Estimated by a model fitted to DFT

Mg on W's site next to Sb on W's site in bulk 2H-WSe2 was studied in ML-predicted HSE06, where its binding energy of the complex formed via Mg_W(-2) + Sb_W(-1) → Mg_W–Sb_W(-3) equals -0.75 eV. Zn occupying one Al site next to Sn occupying one Al site in α-Al2O3 was studied in ML-HSE06, where its fixed-charge binding energy (q = +1) equals 0.11 eV. Within ML-predicted HSE06, Si occupying one Hf site with an extra C atom between lattice sites as its nearest neighbour in monoclinic HfO2 is found to have a complex binding energy with E_F at the host's own trapped hole's level of 1.71 eV. Re at a site normally held by Si adjacent to a single K atom replacing Si in quartz (SiO2) (P3221) was studied in ML-predicted HSE06, where its association energy for K_Si(-2) + Re_Si(+1) → K_Si–Re_Si(-1) equals 2.76 eV. Within ML-estimated HSE06, As at a site normally held by Zr and an extra F atom between lattice sites on neighbouring sites in monoclinic ZrO2 is found to have a binding energy of the pair in charge state 0 of 0.56 eV. Within ML-HSE06, C on Al's site next to S on N's site in wurtzite AlN is found to have a neutral binding energy of 3.6 eV. The Al_Ga-Cl_N pair in wurtzite GaN (P63mc) was studied in ML-predicted HSE06, where its complex binding energy with E_F at mid-gap equals 0 eV. Within ML-HSE06, Zr on Sc's site next to interstitial Ni in bixbyite Sc2O3 is found to have a binding energy of the complex formed via Zr_Sc(-1) + Ni_i(0) → Zr_Sc–Ni_i(-1) of 0.67 eV. The Al_C-Ga_C complex in C (Fd-3m) was studied in ML-predicted HSE06, where its binding energy in the neutral charge state equals 2.89 eV. The Ta_In-Te_As pair in In0.5Ga0.5As, with In and Ga in alternate (001) planes (the real alloy is mostly random) was studied in surrogate HSE06, where its binding energy (positive if they attract) (Ta_In(0) + Te_As(+1) → Ta_In–Te_As(+1)) equals 0.26 eV. Within ML-HSE06, the Ge_In-W_Zn pair in crystalline InGaZnO4, with Ga and Zn ordered in rows is found to have a binding energy (positive if they attract) (between neutral defects) of -0.33 eV. Within estimated HSE06, a Ga atom occupying a Zn site next to Sb substituting for Zn in wurtzite ZnO (P63mc) is found to have an energy lowering upon pairing, Ga_Zn(+1) + Sb_Zn(+3) → Ga_Zn–Sb_Zn(+4) of -1.29 eV. Oxygen replacing a fluorine atom paired with a Ta_Ca substitution in CaF2 (Fm-3m) was studied in surrogate HSE06, where its binding energy for E_F pinned at the conduction band's bottom equals -0.46 eV. The F_O substitutional defect immediately neighbouring a single La atom replacing Ge in tetragonal GeO2 was studied in ML-HSE06, where its pair binding energy (F_O(+1) + La_Ge(+1) → F_O–La_Ge(+2)) equals 0.49 eV. Sr replacing a Cd atom beside As on the Te site in zinc-blende CdTe was studied in surrogate HSE06, where its complex binding energy for total charge +1 equals 0.38 eV. Within ML-estimated HSE06, a complex of Nb replacing a B atom and Sr in place of one B atom in cubic BN is found to have an association energy for Nb_B(-1) + Sr_B(-1) → Nb_B–Sr_B(-2) of 0.44 eV. A vacancy on the Si site beside a Mn atom occupying a Hf site in hafnon, HfSiO4 was studied in ML-predicted HSE06, where its E_B (neutral) equals 0.86 eV. Within ML-estimated HSE06, Ca substituting for Ga adjacent to the Ta-on-Ga substitution in zinc-blende GaAs is found to have a charge-conserving binding energy for Ca_Ga(-1) + Ta_Ga(+1) → Ca_Ga–Ta_Ga(0) of 0.36 eV. Within estimated HSE06, the nearest-neighbour configuration of the N-on-S substitution and one Be atom in place of a host Mo atom in bulk 2H-MoS2 is found to have a fixed-charge binding energy for Be_Mo(-2) + N_S(-1) → Be_Mo–N_S(-3) of -0.73 eV. Nb on La's site next to Ti on La's site in hexagonal La2O3 was studied in estimated HSE06, where its binding energy of the complex formed via Nb_La(-2) + Ti_La(-1) → Nb_La–Ti_La(-3) equals 0.29 eV. The Cd_Zn-Na_Zn pair in ZnTe (F-43m) was studied in ML-estimated HSE06, where its binding energy with pair and constituents neutral equals 0.06 eV. Within ML-HSE06, the Mn_In substitutional defect directly beside an extra K atom between lattice sites in bixbyite In2O3 is found to have a charge-neutral pair binding energy of 0.2 eV. A single N atom replacing O next to F on the O sublattice in cuprite Cu2O was studied in ML-estimated HSE06, where its reaction energy gain for F_O(+1) + N_O(0) → F_O–N_O(+1) equals 0.07 eV. In on Zr's site next to N on O's site in zircon, ZrSiO4 was studied in ML-estimated HSE06, where its binding energy (attraction positive) for In_Zr(-1) + N_O(+1) → In_Zr–N_O(0) equals 0.61 eV.